crystal  space group  system  theory  remark  defect formation energy at mid-gap [eV]
SiAs  C2/m, no. 12  oxygen substituting for arsenic, under the most favorable growth conditions for the defect  ML-r2SCAN+rVV10 with HSE06 band edges  further charges may be stable  2.59
In₇AlP₈ (indium aluminum phosphide)  F4̄3m, no. 216  indium on the aluminum site, under the most favorable growth conditions for the defect  ML-r2SCAN with HSE06 band edges  further charges may be stable  -0.13
In₂ZnSe₂S₂  P1, no. 1  calcium substituting for sulfur, under the most favorable growth conditions for the defect  ML-r2SCAN+rVV10 with HSE06 band edges  further charges may be stable  2.03
Ca₃Cu₂Zn₂As₄ (calcium copper zinc arsenide)  P3̄m1, no. 164  oxygen substituting for arsenic, under the most favorable growth conditions for the defect  ML-r2SCAN with HSE06 band edges  further charges may be stable  2.27
YInN₂ (yttrium indium nitride)  R3̄m, no. 166  carbon substituting for nitrogen, under the most favorable growth conditions for the defect  ML-r2SCAN with HSE06 band edges  further charges may be stable  3.24
Ba₂CuInS₄ (barium copper indium sulfide)  C2, no. 5  aluminum substituting for indium, under the most favorable growth conditions for the defect  ML-r2SCAN+rVV10 with HSE06 band edges  further charges may be stable  0.04
AsS₃  P2₁/c, no. 14  sulfur vacancy defect, under the most favorable growth conditions for the defect  ML-r2SCAN+rVV10 with HSE06 band edges  further charges may be stable  0.54
Cd₂BeTe₃ (cadmium beryllium telluride)  Cc, no. 9  cadmium vacancy defect, under the most favorable growth conditions for the defect  ML-r2SCAN+rVV10 with HSE06 band edges  further charges may be stable  0.46
ZnCu₂GeS₄  I4̄2m, no. 121  scandium substituting for copper, under the most favorable growth conditions for the defect  ML-r2SCAN with HSE06 band edges  further charges may be stable  2.68
Tm₃SiB₉O₂₀  Ibam, no. 72  fluorine interstitial, under the most favorable growth conditions for the defect  ML-r2SCAN with HSE06 band edges  further charges may be stable  0.31
Ag₂Zn₃F₈ (silver zinc fluoride)  C2/m, no. 12  tellurium substituting for fluorine, under the most favorable growth conditions for the defect  ML-r2SCAN with HSE06 band edges  further charges may be stable  2.32
AgCuS (silver copper sulfide)  Pnma, no. 62  chromium substituting for copper, under the most favorable growth conditions for the defect  ML-r2SCAN with HSE06 band edges  further charges may be stable  2.12
ZnHgSe₂ (zinc mercury selenide)  I4̄2d, no. 122  selenium vacancy defect, under the most favorable growth conditions for the defect  ML-r2SCAN+rVV10 with HSE06 band edges  further charges may be stable  1.21
InGaP₂ (indium gallium phosphide)  R3m, no. 160  silicon substituting for gallium, under the most favorable growth conditions for the defect  ML-r2SCAN with HSE06 band edges  further charges may be stable  0.16
RbMg₄P₃ (rubidium magnesium phosphide)  R3̄m, no. 166  fluorine substituting for phosphorus, under the most favorable growth conditions for the defect  ML-r2SCAN+rVV10 with HSE06 band edges  further charges may be stable  1.15
MgSnAsP  I212121  Sb on Sn's site, in the growth that favours it most  ML-r2SCAN+rVV10 with HSE06 band edges  further charges may be stable  1.01